Properties predicted by machine learning for materials that may not exist (not simulated directly):

ML-r2SCAN+rVV10 with HSE06 band edges run on Ir(111) deposited on orthorhombic perovskite-type LaInO3(010) finished: Schottky barrier height for electrons = 2.2 eV
ML-r2SCAN+rVV10 with HSE06 band edges run on Rh(001) deposited on matlockite-type LaOBr(001) finished: Schottky barrier height for electrons = 1.7 eV
ML-r2SCAN+rVV10 with HSE06 band edges run on Zn(0001) deposited on orthorhombic perovskite-type LaScO3(001) finished: Schottky barrier height for electrons = 2.3 eV
ML-r2SCAN+rVV10 with HSE06 band edges run on Tl(0001) on GeO2(101) (rutile structure) finished: Schottky barrier height for electrons = 0.5 eV
ML-r2SCAN+rVV10 with HSE06 band edges run on Pt3Sn(111) on CaMoO4(001) (scheelite structure) finished: Schottky barrier height for electrons = 0.9 eV
ML-r2SCAN+rVV10 with HSE06 band edges run on TiN(001) deposited on baryte-type BaSO4(100) finished: Schottky barrier height for electrons = 1.9 eV
ML-r2SCAN+rVV10 with HSE06 band edges run on CuAu(101) deposited on fluorite-type BaF2(111) finished: Schottky barrier height for electrons = 3.8 eV
ML-r2SCAN+rVV10 with HSE06 band edges run on Ni(001) deposited on rock salt-type LiCl(001) finished: Schottky barrier height for electrons = 3.6 eV
ML-r2SCAN+rVV10 with HSE06 band edges run on CuPd(110) deposited on β-YF3-type YF3(111) finished: Schottky barrier height for electrons = 4.6 eV
ML-r2SCAN+rVV10 with HSE06 band edges run on Cr(110) deposited on olivine-type Mg2SiO4(100) finished: Schottky barrier height for electrons = 2.7 eV
ML-r2SCAN+rVV10 with HSE06 band edges run on Ga(010) deposited on SnO2-terminated cubic perovskite-type BaSnO3(001) finished: Schottky barrier height for electrons = -0.3 eV
ML-r2SCAN+rVV10 with HSE06 band edges run on Zn(0001) deposited on rock salt-type BaO(001) finished: Schottky barrier height for electrons = 1.2 eV
ML-r2SCAN+rVV10 with HSE06 band edges run on Ga(010) deposited on scheelite-type LiYF4(112) finished: Schottky barrier height for electrons = 4.1 eV
ML-r2SCAN+rVV10 with HSE06 band edges run on Sn(100) deposited on orthorhombic perovskite-type NaTaO3(001) finished: Schottky barrier height for electrons = 0.1 eV
ML-r2SCAN+rVV10 with HSE06 band edges run on Be(0001) deposited on berlinite-type AlPO4(10−12) finished: Schottky barrier height for electrons = 3.1 eV
ML-r2SCAN+rVV10 with HSE06 band edges run on Al(111) on MgF2(110) (rutile structure) finished: Schottky barrier height for electrons = 2.2 eV
ML-r2SCAN+rVV10 with HSE06 band edges run on Mo(110) deposited on cuprite-type Cu2O(111) finished: Schottky barrier height for electrons = 1.0 eV
ML-r2SCAN+rVV10 with HSE06 band edges run on K(110) deposited on M′-fergusonite-type YTaO4(−111) finished: Schottky barrier height for electrons = 0.5 eV
ML-r2SCAN+rVV10 with HSE06 band edges run on CoAl(110) on BaO(001) (rock salt structure) finished: Schottky barrier height for electrons = 1.8 eV
ML-r2SCAN+rVV10 with HSE06 band edges run on Sb(0001) on Li3PO4(110) (lithiophosphate structure) finished: Schottky barrier height for electrons = 5.3 eV
ML-r2SCAN+rVV10 with HSE06 band edges run on CuZn(110) deposited on thortveitite-type Sc2Si2O7(110) finished: Schottky barrier height for electrons = 1.9 eV
ML-r2SCAN+rVV10 with HSE06 band edges run on Ga(010) on ThO2(111) (fluorite structure) finished: Schottky barrier height for electrons = 2.5 eV
ML-r2SCAN+rVV10 with HSE06 band edges run on Sn(100) deposited on lithium niobate-type LiNbO3(11−20) finished: Schottky barrier height for electrons = 0.7 eV
ML-r2SCAN+rVV10 with HSE06 band edges run on Pb(001) deposited on orthorhombic perovskite-type LaScO3(010) finished: Schottky barrier height for electrons = 2.7 eV